# Output of a DFT surrogate for known or invented materials

ML-DD-RSH-CAM predicts that a N dopant on an As site (N_{As}) in Ti2RhIrAs2 (Pm, monoclinic) (remark: further charges may be stable) has an Ec − ε(−/0) of 1.0 eV.
ML-DFT (r2SCAN) gives Ce3HfC4 (R-3m, rhombohedral) a volume of 16 Å3/atom.
ML-DFT (r2SCAN) gives Y6Al3Pt2F4 (C2/c, monoclinic) a density ρ of 6.3 g/cc.
ML-DFT (r2SCAN) predicts that CaI2 (Pnma) has a bandgap pressure coefficient αP of -137 meV/GPa.
ML-r2SCAN+rVV10 gives RuIn15Zn16 (I-4m2, tetragonal) a magnetization M of 0.00 Bohr magnetons per atom.
ML-hybrid DFT (HSE06) predicts that DyYPb2O7 (Fd-3m, cubic) (remark: 4f levels left out) has a predicted min. direct gap of 2.4 eV.
ML-DFT (r2SCAN) predicts that a (11-23)-oriented surface of MgRhF6 (R-3, rhombohedral) has a position of filled surface states above the valence band edge of 0.20 eV.
ML-r2SCAN+rVV10 gives C12H9MnO3S (P21/m) a volume of 11 Å3/atom.
ML-DFT (r2SCAN) predicts that Zn5Rh2Ni (I4/mmm, tetragonal) has a maximum Drude plasma frequency of 5.4 eV.
ML-DFT (r2SCAN) predicts that Ba4CaNi (C2/c, monoclinic) has a √⟨v_F²⟩ of 2.3 ×10⁵ m/s.
ML-DFT (r2SCAN) predicts that NiAu15 (P-6m2, hexagonal) has a cohesive energy per atom with spin-orbit coupling (SOC) of 3.6 eV per atom.
ML-DFT (r2SCAN) gives Ga5Sn7 (I4mm, tetragonal) an elastic constant C33 of 74 GPa.